Bear in mind that Ho4Re6O19 (I23) has an ML-estimated Debye temperature of 300 kelvin.
Hf0.9Ti0.1V0.97O0.01 datasheet
ML-estimated Debye temperature (typ.): 228 kelvin
Nominal ML-estimated Debye temperature θ_D of BaP2Au4 (No. 58): 169 K
Just to confirm, the room-temperature ML-estimated Debye temperature of Nb0.8Ni0.06Co0.94Sb is 429 K.
A: Fe6LuSi6 has an ML-estimated Debye temperature of 680 K.
In contrast, LiPt2Ge has an ML-estimated Debye temperature of 202 K.